According to ML-DFT-HSE06, the (100) surface of Lu2Ga4O9 in Cmmm (from the bulk band edges) has an ionization potential (IP) of 7.47 eV.